crystal, method, remark, formation energy [eV atom⁻¹]
amorphous W74Ti21Hf5 oxide, ML-r2SCAN+rVV10, a learned potential made the glass, -2.47
"melt-quenched amorphous Ge–As–Sb–Te (32 at.% Ge, 10 at.% As, 17 at.% Sb and 41 at.% Te)", ML-r2SCAN+rVV10, a learned potential made the glass, 0.08